Estimates for ideal, clean interfaces

We ran surrogate r2SCAN+rVV10 on silicon carbide (111)B (F-43m) grown on hexagonal gallium nitride (0001)A and found that its work of separation is 6.43 J/m².

We ran surrogate r2SCAN+rVV10 on tantalum diarsenide (20-1) grown on potassium bromide (100) (remark: this method failed a lab check: work of separation) and found that its work of separation is 0.33 J/m².

When F-43m InP(110) on Pna21 ZnCl2(010) is calculated with surrogate r2SCAN+rVV10, the work of separation is 0.72 J/m².

When P213 PdGa(100) on I-42d SiO2(100) is calculated with surrogate r2SCAN+rVV10 (remark: this method failed a lab check: work of separation), the work of separation is 1.59 J/m².